Machine-learning estimates, not calculations

crystal  theory  remark  result
Sr(001) on NiSi(111) (MnP structure)  ML-estimated r2SCAN+rVV10  this method has passed no lab check, and failed one on pairs that react  interfacial cleavage energy 1.88 J m-2
HfB2(11-20) [P6/mmm] on a CaS(100) [Fm-3m] substrate  ML-estimated r2SCAN+rVV10  this method failed a lab check: work of separation  work of separation (WoS) 1.15 J m-2